Output of a DFT surrogate for real and hypothetical materials.

According to ML-r²SCAN+U, Li₂Fe(SO₄)₂·6H₂O(102̄) (P2₁/c, #14) (from the bulk band edges) has a valence band maximum below the vacuum level of 4.92 eV.
At the ML-HSE06 + SOC level, the Hg₀.₃₇₅Mg₀.₆₂₅S₀.₈₁₂₅Se₀.₁₈₇₅–InAsSb (Sb fraction 0.0625) heterointerface on ZnSe₀.₀₆₂₅Te₀.₉₃₇₅(001) (remark: this method failed a lab check) shows a ΔEv (Hg₀.₃₇₅Mg₀.₆₂₅S₀.₈₁₂₅Se₀.₁₈₇₅ relative to InAs₀.₉₃₇₅Sb₀.₀₆₂₅) of -1.26 eV.
According to ML-r²SCAN+rVV10 with HSE06 band edges, the monoclinic CuAl(112̄)/silicon carbide (110) [F4̄3m] interface, coincidence cell 4 (remark: this method failed a lab check) has a ΦBn of 0.63 eV.
According to ML-r²SCAN with hybrid band edges, Be₂Ga₂O₅ on a Ga₂AsSb substrate (remark: a learned potential made the glass; this method failed a lab check) has a ΔEc (Be₂Ga₂O₅ relative to Ga₂AsSb) of 1.47 eV.
At the ML-r²SCAN level, the Au₃Cu/silicon(111) contact, with Sc segregation shows an interfacial energy of -0.02 J/m2.
At the ML-r²SCAN+rVV10 level, Si₀.₁₉C₀.₅₈N₀.₂₃ glass (2.206 g/cc) (remark: a learned potential made the glass) shows a modulus of elasticity in tension of 171 GPa.
At the ML-HSE06 + SOC level, the InAlAs (In fraction 0.75)–InAsP (P fraction 0.5625) heterointerface on InP(001) (remark: this method failed a lab check) shows a ΔEc (InAs₀.₄₃₇₅P₀.₅₆₂₅ relative to In₀.₇₅Al₀.₂₅As) of -0.09 eV.
According to ML-r²SCAN+rVV10, In7AlAs8 (F-43m) has an electron effective mass of 0.050 m₀.
At the ML-r²SCAN level, MgBa₂WO₆ (R3, #146) (300 K) shows an isotope-pure lattice thermal conductivity (LTC) of 3.9 W/mK.
At the ML-r²SCAN+rVV10 level, C16H19BrO3Se (P-1) shows an electron effective mass of 6.7 m₀.
At the ML-RPBE level, the (101) surface of BaSiP2 (I-42d) shows a DFT (RPBE) adsorption energy for C* of 3.46 eV.
According to ML-r²SCAN+rVV10, Li₄CeY₃Se₈ (R3̄m, #166) has an effective mass of holes of 19.9 m₀.